{"formula": "IrNiTi", "sg": "P6₃/mmc, hexagonal", "xc": "ML-r²SCAN", "Young's modulus [GPa]": 276}
{"formula": "Y2AsS", "sg": "R-3m", "xc": "ML-r²SCAN+rVV10", "unscreened plasma energy of free electrons [eV]": 5.08}
{"formula": "CaAuSn", "sg": "Imm2", "xc": "ML-r²SCAN", "hydrostatic bulk modulus [GPa]": 65}
{"formula": "Al₃In₁₂Pd₄SiTa₂", "sg": "P4/mmm, tetragonal", "xc": "ML-r²SCAN", "lowest plasma frequency [eV]": 2.60}
{"formula": "CrF₆InV", "sg": "P312, trigonal", "case": "evaluated at temperature T = 300 K", "xc": "ML-r²SCAN+U", "median speed (heat carriers) [km/s]": 1.79}
{"formula": "Ni₂PtV₂", "sg": "Immm, orthorhombic", "xc": "ML-r²SCAN", "interband ε2 (0.75 eV)": 48.0}
{"formula": "B₁₅CTi₆", "sg": "I4̄m2, tetragonal", "xc": "ML-r²SCAN", "wavelength (dip in reflectance) [nm]": 511}
{"formula": "CoP₂", "sg": "P2₁/c, monoclinic", "case": "O substituting for P (O_P)", "xc": "ML-r²SCAN with HSE06 band edges", "remark": "further charges may be stable", "transition level below conduction band (+1/0) [eV]": 0.28}